* monoclinic SrLaCrSnO6 (space group Pc, no. 7): ML-HSE high-frequency dielectric constant ε∞ 4.35